Estimated by a model fitted to DFT

| Crystal | Functional | Remark | Work of separation [J m-2] |
|---|---|---|---|
| CsCl(110) [Pm-3m] deposited on ZrO2(100) [P42/nmc] | surrogate r²SCAN+rVV10 | - | 0.5 |
| BaMoO3(100) [Pm-3m] deposited on InP(110) [F-43m] | surrogate r²SCAN+rVV10 | this method failed a lab check: work of separation | 1.05 |
| CdO(100) [Fm-3m] deposited on Cs2PtCl6(100) [Fm-3m] | surrogate r²SCAN+rVV10 | - | 0.23 |
| I-4 ZnAl2Te4(100) on P42/ncm AuBr(001) | surrogate r²SCAN+rVV10 | - | 0.21 |
| Ru5Si3(100) [Pbam] deposited on Pa(101) [I4/mmm] | surrogate r²SCAN+rVV10 | - | 5.98 |
| SiSe2(110) [Ibam] deposited on MgGeO3(110) [C2/c] | surrogate r²SCAN+rVV10 | - | 0.29 |
| XeF2(101) [I4/mmm] deposited on KBr(100) [Fm-3m] | surrogate r²SCAN+rVV10 | - | 0.18 |
| P63/mmc Os(0001) on P63mc InN(0001)B | surrogate r²SCAN+rVV10 | this method failed a lab check: work of separation | 3.09 |
| InGaAs2(112) [P-4m2] [zincblende (110)] deposited on ZnGa2O4(110) [Fd-3m] | surrogate r²SCAN+rVV10 | - | 1.17 |
| I-42m V3S(100) on F-43m GaP(110) | surrogate r²SCAN+rVV10 | this method failed a lab check: work of separation | 2.31 |
| Pd4Se(001) [P-421c] deposited on GaP(100) [F-43m] | surrogate r²SCAN+rVV10 | this method failed a lab check: work of separation | 3.57 |
| Pt(001) on LiF(110) (rock salt structure) | surrogate r²SCAN+rVV10 | this method failed a lab check: a work of adhesion's change between two substrates | 0.6 |
| I4/mmm K2MgH4(001) on Fm-3m BaSe(100) | surrogate r²SCAN+rVV10 | - | 0.28 |
| Fe3Al2Si4(021) [Cmcm] deposited on La(100) [Fm-3m] | surrogate r²SCAN+rVV10 | - | 3.03 |
| Ti(10-11) [P63/mmc] deposited on TlI(111) [Cmcm] | surrogate r²SCAN+rVV10 | this method failed a lab check: work of separation | 1.52 |
| TaN(10-10) [P-6m2] deposited on In4Se3(010) [Pnnm] | surrogate r²SCAN+rVV10 | this method failed a lab check: work of separation | 0.4 |